Estimated by a model fitted to DFT

At the ML-predicted HSE06 level, O on As's site next to S on As's site in cubic BAs in F-43m shows a binding energy (positive if they attract) (Fermi level at the conduction band's bottom) of 1.05 eV.
At the ML-estimated HSE06 level, the Be_i-O_i pair in hexagonal La2O3 in P-3m1 shows a binding energy (positive if they attract) (Be_i(+2) + O_i(-2) → Be_i–O_i(0)) of 1.19 eV.
At the ML-estimated HSE06 level, a nearest-neighbor pair of P replacing an Al atom and Al substituting for N in wurtzite AlN shows a binding energy evaluated at the valence band's top of -1.9 eV.
At the ML-estimated HSE06 level, S on O's site next to interstitial Be in monoclinic HfO2 shows a binding energy, neutral complex from neutral partners of 0.45 eV.
According to ML-estimated HSE06, a complex of niobium replacing a zirconium atom and substitutional tungsten on the zirconium sublattice in monoclinic ZrO2 in P21/c has a binding energy (positive if they attract) (Nb_Zr(+1) + W_Zr(+1) → Nb_Zr–W_Zr(+2)) of -0.06 eV.
According to surrogate HSE06, a vacancy left by a missing C atom adjacent to Pt at a site normally held by C in 3C-SiC has a binding energy at E_F = the conduction band's bottom of 2.87 eV.
At the surrogate HSE06 level, the Hf_Mg-Nb_Mg complex in B1 MgO shows a charge-neutral pair binding energy of 0.83 eV.
According to ML-estimated HSE06, Se on O's site next to Si on Hf's site in Hf0.5Zr0.5O2 in hafnia's polar orthorhombic form, with Hf and Zr in alternate (001) planes has an equilibrium binding energy at the host's own trapped hole's level of 2.44 eV.
According to estimated HSE06, a Li atom at an interstitial site beside C in place of one Si atom in α-quartz SiO2 in P3221 has a binding energy in the neutral charge state of 1.89 eV.
At the ML-predicted HSE06 level, Sr on La's site next to interstitial C in rhombohedral LaAlO3 in R-3c shows a complex binding energy, Sr_La(-1) + C_i(0) → Sr_La–C_i(-1) of 0.24 eV.
According to estimated HSE06, the S_W-Si_W pair in bulk 2H-WS2 has a binding energy of the complex formed via S_W(0) + Si_W(-2) → S_W–Si_W(-2) of 0.24 eV.
At the ML-predicted HSE06 level, interstitial Co next to interstitial Ni in diamond cubic Si in Fd-3m shows a binding energy at E_F = mid-gap of 0.11 eV.